Machine-learning estimates for real and hypothetical materials (not first-principles results).

amorphous (HfO2)0.674(TiO2)0.257(Sc2O3)0.07 | ML-r2SCAN with HSE06's shift (remark: a learned potential made the glass; this method failed a lab check) | estimated Tauc gap: 4.36 eV
amorphous (Al2O3)0.299(TiO2)0.39(SiO2)0.312 | ML-r2SCAN with HSE06's shift (remark: a learned potential made the glass; this method failed a lab check) | estimated Tauc gap: 4.41 eV
amorphous (SrO)0.8(HfO2)0.174(Y2O3)0.026 | ML-r2SCAN with HSE06's shift (remark: a learned potential made the glass; this method failed a lab check) | estimated Tauc gap: 4.33 eV
amorphous In5P36S59 | ML-r2SCAN with HSE06's shift (remark: a learned potential made the glass; this method failed a lab check) | estimated Tauc gap: 2.49 eV
amorphous (Ta2O5)0.54(Nb2O5)0.24(La2O3)0.22 | ML-r2SCAN with HSE06's shift (remark: a learned potential made the glass; this method failed a lab check) | estimated Tauc gap: 4.55 eV
amorphous (SiO2)0.743(B2O3)0.198(ZnO)0.06 | ML-r2SCAN with HSE06's shift (remark: a learned potential made the glass; this method failed a lab check) | estimated Tauc gap: 7.11 eV
amorphous Nb56La44 oxide | ML-r2SCAN with HSE06's shift (remark: a learned potential made the glass; this method failed a lab check) | estimated Tauc gap: 4.56 eV
amorphous (Lu2O3)0.942(WO3)0.058 | ML-r2SCAN with HSE06's shift (remark: a learned potential made the glass; this method failed a lab check) | estimated Tauc gap: 4.60 eV
amorphous (Y2O3)0.429(PbO)0.343(GeO2)0.129(TiO2)0.1 | ML-r2SCAN with HSE06's shift (remark: a learned potential made the glass; this method failed a lab check) | estimated Tauc gap: 3.51 eV
amorphous Si54Te46 | ML-r2SCAN with HSE06's shift (remark: a learned potential made the glass; this method failed a lab check) | estimated Tauc gap: 1.10 eV
amorphous Zr0.63Sr0.33Si0.04O1.215N0.304 | ML-r2SCAN with HSE06's shift (remark: a learned potential made the glass; this method failed a lab check) | estimated Tauc gap: 3.76 eV
amorphous (TiO2)0.43(ZrO2)0.3(HfO2)0.27 | ML-r2SCAN with HSE06's shift (remark: a learned potential made the glass; this method failed a lab check) | estimated Tauc gap: 4.26 eV
melt-quenched amorphous Si0.68Mg0.32O0.79N0.59 | ML-r2SCAN with HSE06's shift (remark: a learned potential made the glass; this method failed a lab check) | estimated Tauc gap: 5.13 eV
amorphous (TeO2)0.436(P2O5)0.212(BaO)0.352 | ML-r2SCAN with HSE06's shift (remark: a learned potential made the glass; this method failed a lab check) | estimated Tauc gap: 4.12 eV
amorphous (Nb2O5)0.233(TiO2)0.45(Ta2O5)0.171(Sc2O3)0.147 | ML-r2SCAN with HSE06's shift (remark: a learned potential made the glass; this method failed a lab check) | estimated Tauc gap: 4.25 eV
amorphous In51Sb21As28 | ML-r2SCAN with HSE06's shift (remark: a learned potential made the glass; this method failed a lab check) | estimated Tauc gap: 0.39 eV